Estimated by a model fitted to DFT

Calculations on the (Te_O + V_O) complex in monoclinic HfO₂ with surrogate HSE06 (remark: shallow levels aren't counted) yield a trap level Et − Ev (6+/8+) of 0.45 eV.
Calculations on the (Cu_Si + Fᵢ) complex in 4H-SiC with ML-predicted HSE06 (remark: shallow levels aren't counted) yield a trap level Et − Ev (0/+) of 0.08 eV.
With surrogate HSE06, we obtain for the (In_Si + Ti_Si) complex in diamond cubic Si an E_bind (positive if bound) for Fermi energy at the valence band edge of 0.5 eV.